Q: What does an ML model of the study of adsorption in HSE06 (starting from r²SCAN's structures) give for the (01-12) rhombohedral Hf-Zr-Be compound Hf2ZrBe9 surface (No. 166)?
A: The HSE06 adsorption energy of N is -2.90 eV.

Task: estimate the ML-DFT-r2SCAN result for hexagonal lanthanum sodium silicide LaNa6Si4 (No. 187).
Answer: estimated VBM–CBM gap 0.00 eV

Task: estimate the ML-DFT-r2SCAN result for the (001) orthorhombic PH4LiSO4 surface (No. 33) (from the bulk band edges).
Answer: ionization potential (IP) 6.69 eV

Q: What does ML-r²SCAN+rVV10 give for monoclinic cesium potassium gallium antimonide CsKGa2Sb8 (No. 5)?
A: The bulk elastic modulus is 19.1 GPa.